compound  space group  theory  remark  ω_max(Γ) [cm^-1]
Hg3Tl2Te4  C2/c  ML-r²SCAN  without LO-TO splitting  169
LaSCl  P4/nmm  ML-r2SCAN+rVV10  without LO-TO splitting  290
CdHgTe2  I-42m  ML-r2SCAN+rVV10  without LO-TO splitting  147
SiS2O6  P2_1/c  ML-r²SCAN  without LO-TO splitting  1098
Cr2O3  R-3c  ML-r2SCAN+U  without LO-TO splitting  682
ZrYKO4  P-42_1m  ML-r2SCANh  without LO-TO splitting  735
AgCsH2  Cmcm  ML-r2SCAN+rVV10  without LO-TO splitting  1538
InSc6Ca2Ge3  P-1  ML-r²SCAN  without LO-TO splitting  261